Surrogate-model predictions

estimated HSE06 predicts that the As_Ge-Pt_Ge complex in germanium (remark: shallow levels aren't counted) has a E(+1/0) − E_VBM of 0.24 eV.